Values estimated by a neural network for known or invented materials (not simulated directly):

Calculations on MgO–SnO<sub>2</sub>–In<sub>2</sub>O<sub>3</sub>–SiO<sub>2</sub> glass (47.8 mol% MgO, 24.4 mol% SnO<sub>2</sub>, 11.1 mol% In<sub>2</sub>O<sub>3</sub>, 16.7 mol% SiO<sub>2</sub>) with ML-r2SCAN (remark: a learned potential made the glass) yield a total dielectric constant (electronic + ionic) of 11.7. With ML-r2SCAN, we obtain for amorphous Si71La26B3 oxide (remark: a learned potential made the glass) a total dielectric constant (electronic + ionic) of 8.4. Calculations on TiO<sub>2</sub>–ZrO<sub>2</sub> glass (67 mol% TiO<sub>2</sub>, 33 mol% ZrO<sub>2</sub>) with ML-r2SCAN (remark: a learned potential made the glass) yield a total dielectric constant (electronic + ionic) of 28.6. Calculations on amorphous Zr84Mg16 oxide with ML-r2SCAN (remark: a learned potential made the glass) yield a total dielectric constant (electronic + ionic) of 22.6.